Approximate values from a learned model for possibly hypothetical materials (not calculations).

Task: estimate the ML-DFT-r2SCAN result for the (30-1) surface of CoMg9O10 (C2/m) (from the bulk band edges).
Answer: VBM depth below vacuum 4.32 eV

Task: estimate the ML model of a calculation of effective masses (r²SCAN on HSE06's structure, without spin-orbit coupling) result for Cs₂Mo₃O₁₂Zr (No. 15).
Answer: avg. m_h* 10.3 m_e